Estimates for ideal, clean interfaces

CuAu-type NbIr(101)/orthorhombic CaAg(010) | ML-predicted r²SCAN+rVV10 | work per unit area to separate the interface into two free surfaces: 2.4 J m⁻²
cubic LaPd3(100)/cubic ZrMo2(100) | ML-predicted r²SCAN+rVV10 | work per unit area to separate the interface into two free surfaces: 4.4 J m⁻²
Pnma Ni3B(010) on Pm-3m NbO(100) | ML-predicted r²SCAN+rVV10 | work per unit area to separate the interface into two free surfaces: 4.6 J m⁻²
orthorhombic Pt2Ge3(001)/tetragonal TiGa3(112) | ML-predicted r²SCAN+rVV10 | work per unit area to separate the interface into two free surfaces: 2.3 J m⁻²